Predictions of a model fitted to DFT for real and hypothetical materials (not first-principles results).

compound & space group & method & maximum integrated spin magnetization within an atomic sphere [Bohr magnetons] \\
\hline
AuMn$_4$B$_4$ & Immm & ML-r2SCAN meta-GGA & 2.8 \\
CuAg2Zn8 & C2/m & ML-r2SCAN meta-GGA & 0.4 \\